Surrogate-model predictions

Task: estimate the surrogate r²SCAN+rVV10 result for NiAl(110) on MoB2(10−14) (rhombohedral MoB2 structure) (remark: this method has passed no lab check, and failed one on pairs that react).
Answer: ideal work of separation (W_sep) 3.23 J/m^2

Q: What does surrogate r²SCAN+rVV10 give for PrMg(110)/MgPd(111)?
A: The separation work is 2.45 J/m^2.

Task: estimate the surrogate r²SCAN+rVV10 result for LaZn(110)/Cs2PtCl6(110) (remark: this method failed a lab check: work of separation).
Answer: separation work 1.5 J/m^2

Task: estimate the surrogate r²SCAN+rVV10 result for ScAlO3(100)/Ba3MgNb2O9(11-20).
Answer: separation work 1.58 J/m^2

Task: estimate the surrogate r²SCAN+rVV10 result for the Tl(0001)–BaO(110) (rock salt structure) interface (remark: this method failed a lab check: a work of adhesion's change between two substrates).
Answer: ideal work of separation (W_sep) 0.82 J/m^2

Task: estimate the surrogate r²SCAN+rVV10 result for WN(0001)/SrMg2Sb2(0001) (remark: this method failed a lab check: work of separation).
Answer: separation work 2.34 J/m^2

Q: What does surrogate r²SCAN+rVV10 give for InSb(110)/GeSe(001)?
A: The separation work is 0.32 J/m^2.

Task: estimate the surrogate r²SCAN+rVV10 result for Sm(0001)/NbAs(101).
Answer: separation work 3.21 J/m^2

Task: estimate the surrogate r²SCAN+rVV10 result for NdPt2(100)/MgGeP2(001) (remark: this method failed a lab check: work of separation).
Answer: separation work 3 J/m^2

Q: What does surrogate r²SCAN+rVV10 give for the Cu(111)–ScPO4(100) (zircon structure) interface (remark: this method failed a lab check: a work of adhesion's change between two substrates)?
A: The ideal work of separation (W_sep) is 0.66 J/m^2.

Q: What does surrogate r²SCAN+rVV10 give for Sm2O2Se(01-11)/LiH(100)?
A: The separation work is 0.47 J/m^2.

Q: What does surrogate r²SCAN+rVV10 give for MgPSe3(0001)/KBr(100)?
A: The separation work is 0.21 J/m^2.

Q: What does surrogate r²SCAN+rVV10 give for Ta2C(01-11)/Pd4S(100)?
A: The separation work is 3.95 J/m^2.

Task: estimate the surrogate r²SCAN+rVV10 result for Ni(100)/HoTl(100).
Answer: separation work 3.69 J/m^2

Task: estimate the surrogate r²SCAN+rVV10 result for LaMg(110)/V3B2(100).
Answer: separation work 3.15 J/m^2

Q: What does surrogate r²SCAN+rVV10 give for the Y(0001)–ScPO4(100) (zircon structure) interface (remark: this method failed a lab check: a work of adhesion's change between two substrates)?
A: The ideal work of separation (W_sep) is 1.44 J/m^2.